Properties predicted by machine learning for materials that may not exist.

ML-r²SCAN+rVV10, averaged at 300 K gives AlCrO4F [C2/m] a mean hole mass of 3.6 mₑ.
ML-r²SCAN+rVV10 gives Sc3TeI7 [Cccm] a hole mass of 0.95 m_e.
ML-r²SCAN+U gives Cd14ZnCoO16 [Imma, orthorhombic] a hole mass of 1.90 m_e.
ML-r²SCAN+rVV10 predicts that Li2CdTe3As2S2 [Cmmm, orthorhombic] has a hole mass of 0.222 m_e.
ML-r²SCAN+rVV10 predicts that Tl2SiSe3 [P-1] has a hole mass of 0.87 m_e.
ML-r²SCAN predicts that Rb3AgBr4 [Pmn21, orthorhombic] has a hole mass of 4.4 m_e.
ML-r²SCAN+rVV10 predicts that C7H12N4O5 [P21, monoclinic] has a hole mass of 11.6 m_e.
ML-r²SCAN+rVV10 predicts that Ra4OSe2Te [Imma, orthorhombic] has a hole mass of 1.00 m_e.
ML-r²SCAN gives CaNp(PO4)2 [C2, monoclinic] a hole mass of 20.3 m_e.
ML-r²SCAN gives Ag2PSe3 [C2/m, monoclinic] a hole mass of 0.88 m_e.
ML-r²SCAN predicts that KGaGe2Se6 [C2/c] has a hole mass of 1.38 m_e.
ML-r²SCAN gives Ni2BiSbO6 [C2/m] a hole mass of 2.69 m_e.